{"formula": "TaAsO4", "sg": "Pnna", "xc": "ML-r2SCAN, quasi-harmonic to first order", "mean linear thermal expansion coefficient at 300 K from r2SCAN [ppm/°C]": 4.3}
{"formula": "NbTaNa2N4", "sg": "#1", "case": "(1 0 -2)-oriented surface", "xc": "ML-r2SCAN meta-GGA", "IP [eV]": 3.72}
{"formula": "Li4ZnSeS2", "sg": "P21", "case": "(011) surface", "xc": "ML-r2SCAN meta-GGA", "surface energy [J/m^2]": 0.41}
{"formula": "AgAsS3", "sg": "Pnma", "xc": "ML-HSE06 hybrid DFT", "estimated E_gap [eV]": 1.86}
{"formula": "Hg0.3125Zn0.625Cd0.0625S0.625Se0.375/HgZnSe (12.5% Hg) grown on ZnSe(110)", "xc": "ML-HSE06 + spin-orbit coupling", "remark": "this method failed a lab check", "barrier height for holes going from Hg0.3125Zn0.625Cd0.0625S0.625Se0.375 to Hg0.125Zn0.875Se [eV]": -0.24}
{"formula": "Ag17Bi28Te15", "sg": "P3m1", "xc": "ML-HSE06 hybrid DFT", "estimated E_gap [eV]": 0.00}
{"formula": "GaP(110) with a RuAl(110) overlayer", "xc": "ML-r2SCAN+rVV10 with HSE06 band edges", "remark": "this method failed a lab check", "n-type barrier height [eV]": 1.06}
{"formula": "Ru(0001)/1L-α-In2Se3 (octahedral In down)", "xc": "ML-r2SCAN+rVV10", "energy per unit area to separate the interface into unrelaxed slabs [J/m^2]": 2.13}